* YScRh6 in No. 123: ML-DFT-r2SCAN imaginary part of the dielectric constant due to interband transitions at 0.75 eV 54
* La3Zn2Sb2As2 in No. 5: ML-r2SCAN+rVV10 imaginary part of the dielectric constant due to interband transitions at 0.75 eV 6.2
* TiAsTe4 in No. 12: ML-r2SCAN+rVV10 imaginary part of the dielectric constant due to interband transitions at 0.75 eV 27.8
* Sr4Ir2Zn3 in No. 12: ML-DFT-r2SCAN imaginary part of the dielectric constant due to interband transitions at 0.75 eV 36.9
* Al2CaMg in No. 123: ML-DFT-r2SCAN imaginary part of the dielectric constant due to interband transitions at 0.75 eV 27.1
* Mg3RhIr2Si3 in No. 189: ML-DFT-r2SCAN imaginary part of the dielectric constant due to interband transitions at 0.75 eV 31.3
* Ba2CuMg5 in No. 63: ML-DFT-r2SCAN imaginary part of the dielectric constant due to interband transitions at 0.75 eV 61
* BiPd5W in I41/amd: ML-DFT-r2SCAN imaginary part of the dielectric constant due to interband transitions at 0.75 eV 44.7
* TlAg6Ge2Pd12 in No. 11: ML-DFT-r2SCAN imaginary part of the dielectric constant due to interband transitions at 0.75 eV 53
* Zn13Cu4 in No. 155: ML-DFT-r2SCAN imaginary part of the dielectric constant due to interband transitions at 0.75 eV 36.2
* Ti21Pd8Pt2AuSe42 in No. 148: ML-DFT-r2SCAN imaginary part of the dielectric constant due to interband transitions at 0.75 eV 23.6
* PrRh6Ge4 in No. 187: ML-DFT-r2SCAN imaginary part of the dielectric constant due to interband transitions at 0.75 eV 36.4
* Hf4SiN3 in P63/mmc: ML-DFT-r2SCAN imaginary part of the dielectric constant due to interband transitions at 0.75 eV 55
* Pd8Fe2B in No. 12: ML-DFT-r2SCAN imaginary part of the dielectric constant due to interband transitions at 0.75 eV 58
* CaAu2Mg5 in No. 71: ML-DFT-r2SCAN imaginary part of the dielectric constant due to interband transitions at 0.75 eV 50.8
* MgGa5Ni6 in P3m1: ML-DFT-r2SCAN imaginary part of the dielectric constant due to interband transitions at 0.75 eV 15.6
* Mg5Sc6InAu6 in No. 57: ML-DFT-r2SCAN imaginary part of the dielectric constant due to interband transitions at 0.75 eV 55
* Y6TaSnTe2As3Se5 in No. 119: ML-DFT-r2SCAN imaginary part of the dielectric constant due to interband transitions at 0.75 eV 8.1
* La2ScCo5Ge4 in No. 156: ML-DFT-r2SCAN imaginary part of the dielectric constant due to interband transitions at 0.75 eV 35.0
* ErFe4Au in No. 216: ML-DFT-r2SCAN imaginary part of the dielectric constant due to interband transitions at 0.75 eV 57
* Ba5Mn4Ag in No. 123: ML-DFT-r2SCAN imaginary part of the dielectric constant due to interband transitions at 0.75 eV 28.6
* Zr2MgNi3Ge4 in No. 115: ML-DFT-r2SCAN imaginary part of the dielectric constant due to interband transitions at 0.75 eV 37.2
* In4Pd3Pt2Au12 in No. 123: ML-DFT-r2SCAN imaginary part of the dielectric constant due to interband transitions at 0.75 eV 42.3
* YbScAs in No. 129: ML-r2SCAN+rVV10 imaginary part of the dielectric constant due to interband transitions at 0.75 eV 20.7
* YCa2Rh in No. 62: ML-DFT-r2SCAN imaginary part of the dielectric constant due to interband transitions at 0.75 eV 43.1
* Ta18Ru7O30 in No. 190: ML-DFT-r2SCAN imaginary part of the dielectric constant due to interband transitions at 0.75 eV 8.7
* Ca2ZnC in Cmcm: ML-DFT-r2SCAN imaginary part of the dielectric constant due to interband transitions at 0.75 eV 22.2
* Ta2Nb8GaRuC8 in No. 123: ML-DFT-r2SCAN imaginary part of the dielectric constant due to interband transitions at 0.75 eV 52
* SrGe2Ir4Rh5 in No. 127: ML-DFT-r2SCAN imaginary part of the dielectric constant due to interband transitions at 0.75 eV 59
* La2CuB3 in No. 44: ML-DFT-r2SCAN imaginary part of the dielectric constant due to interband transitions at 0.75 eV 32.0
* Eu3Sc2Ni3P in No. 160: ML-DFT-r2SCAN imaginary part of the dielectric constant due to interband transitions at 0.75 eV 36.7
* Si4RuSn3 in P4/mmm: ML-DFT-r2SCAN imaginary part of the dielectric constant due to interband transitions at 0.75 eV 49.2